Learned estimates of DFT results (not calculations).

| crystal | space group | system | theory | ionization energy [eV] |
|---|---|---|---|---|
| (010) O20Sn9Ti surface | No. 65 | from the bulk band edges | ML-DFT-r2SCAN | 8.08 |